Estimates for ideal, clean interfaces

CaCd2P2(10-11) grown on Sr2Sn(001); ML-predicted r²SCAN+rVV10; work of separation: 0.92 J/m²
Rh(100) grown on Cu3Al(021); ML-predicted r²SCAN+rVV10; work of separation: 4.49 J/m²
Fd-3m TiW(111) [bcc (111)] on Ibam Ti6Ge5(011); ML-predicted r²SCAN+rVV10; work of separation: 3.6 J/m²
P63mc ZnO(0001)B on F-43m BAs(111)A; ML-predicted r²SCAN+rVV10; work of separation: 3.35 J/m²
Fd-3m Fe3O4(111) on Pm-3m MgPd(111); ML-predicted r²SCAN+rVV10; work of separation: 2.12 J/m²
NbP(103) grown on Cs2P3(100); ML-predicted r²SCAN+rVV10 (remark: this method failed a lab check: work of separation); work of separation: 0.69 J/m²
W2C(101) grown on Rh(110); ML-predicted r²SCAN+rVV10; work of separation: 5.38 J/m²
Pt2Si(112) grown on TlBr(100); ML-predicted r²SCAN+rVV10 (remark: this method failed a lab check: work of separation); work of separation: 0.72 J/m²
P21/m TaSe3(001) on P61 In2Se3(10-10); ML-predicted r²SCAN+rVV10 (remark: this method failed a lab check: work of separation); work of separation: 0.3 J/m²
Fm-3m HoTe(100) on Fd-3m Si(100); ML-predicted r²SCAN+rVV10 (remark: this method failed a lab check: work of separation); work of separation: 1.45 J/m²
P4/mbm Mo3B2(100) on Cmcm CaSO4(010); ML-predicted r²SCAN+rVV10 (remark: this method failed a lab check: work of separation); work of separation: 0.86 J/m²
LaMg(110) grown on Rb2PtCl6(110); ML-predicted r²SCAN+rVV10 (remark: this method failed a lab check: work of separation); work of separation: 2.31 J/m²
NbP(103) grown on Ac2O3(01-11); ML-predicted r²SCAN+rVV10 (remark: this method failed a lab check: work of separation); work of separation: 1.24 J/m²
Ni3Ge(110) grown on V6C5(0001); ML-predicted r²SCAN+rVV10; work of separation: 4.99 J/m²
YH2(111) grown on NbRu(101); ML-predicted r²SCAN+rVV10; work of separation: 2.62 J/m²
NbPd3(112) grown on Ni(111); ML-predicted r²SCAN+rVV10; work of separation: 4.19 J/m²